Machine-learning estimates (not simulated directly)

[ML-r2SCAN] Ag1 Au4 Y5 (P4/mmm), (102) surface plane: work function Φ = 3.24 eV
[ML-r2SCAN] Ca2FeCuAl4 (Amm2): bulk modulus B_0 = 59 GPa
[an ML model of the study of a defect (r2SCAN+rVV10, against HSE06's band edges)] Bi1 In3 S4 (Cc), H at an interstitial site (H_i) (remark: further charges may be stable): defect formation energy at mid-gap under the most favorable growth conditions = 0.49 eV
[an ML model of the study of adsorption in HSE06+D4 (starting from r2SCAN's structures)] Ga8 Rh1 Y2 (P4/mmm), (110) surface plane: HSE06-D4 adsorption energy of HCOO = -2.82 eV
[ML-r2SCAN] 66.7SiO2·33.3Ga2O3 glass (remark: a learned potential made the glass): static dielectric constant = 6.55
[ML-r2SCAN] NbRh2 (P6222): average linear thermal expansion coefficient at 300 K = 7.9 ppm/°C
[an ML model of a dielectric-dependent hybrid + SOC] potassium niobate/silver niobate heterostructure on a (001) GdCoO3 substrate (remark: this method failed a lab check): hole barrier from KNbO3 into AgNbO3 = -0.90 eV
[ML-r2SCAN] La4Rh3/AlGaN2(000-1) interface: energy per unit interface area = 0.72 J m⁻²
[ML-r2SCAN+rVV10 with HSE06 band edges] scandium(III) selenide (001)/molybdenum diselenide (0001) heterointerface: hole barrier from Sc2Se3 into MoSe2 = 0.17 eV
[ML-r2SCAN, quasi-harmonic to first order] TaTi4CoWC7 (P-3m1): direction-averaged linear expansion coefficient α_L(300 K) computed with the r2SCAN functional = 6.8 ppm/°C
[ML-r2SCAN] cadmium/zirconia interface (remark: a learned potential made the glass; this method failed a lab check): WF_eff = 3.86 eV
[ML-r2SCAN+rVV10] C16H16O3 (P-1), (100) surface plane: ionization energy = 5.25 eV
[ML-r2SCAN] Ag8 Bi2 Cd1 Cr2 O14 (I4/m): r2SCAN high-frequency relative permittivity = 8.4
[ML-r2SCAN] Ga1 Sc1 Zn2 (P3), (11-21) surface plane: work function Φ = 4.10 eV
[ML-HSE06] RbLiSe (P4/nmm, no. 129), Rb on the Li site (remark: further charges may be stable): (0/1+) defect level above the top of the valence band = 0.25 eV
[ML-r2SCAN] LiRh6Si4 (R-3m): intraband plasma frequency = 4.38 eV
[ML-r2SCAN] As3 Cu4 Ge1 S2 (Pm): formation energy from the elements = -0.14 eV atom⁻¹
[ML-r2SCAN+rVV10 with HSE06 band edges] Cu1 S3 Sb1 (R-3), Zn on the Cu site (Zn_Cu) (remark: further charges may be stable): (0/1+) defect level above the top of the valence band = 0.80 eV
[an ML model of a learned potential] amorphous Ge12As17Ga14Se24S33: density = 3.76 g/cm³
[ML-r2SCAN+rVV10] C9H3Co2FO6 (C2/c), neutral vacancy on the C sublattice (V_C), μ_C at the C-rich limit: formation energy = 0.52 eV
[ML-r2SCAN+rVV10] C2H7O8PSr (P2_1/c): hole mass = 14.5 m_e
[ML-r2SCAN, from the Fermi surface] Sr2Zn3 (Immm): mean intraband plasma frequency = 4.26 eV
[ML-r2SCAN+rVV10] As2 S2 Se1 (R-3m), (0001) surface plane: ionization energy = 5.83 eV
[ML-r2SCAN+rVV10] 52SnO2·25SiO2·23ZnO glass (remark: a learned potential made the glass): energy of formation ΔE_f = -2.02 eV atom⁻¹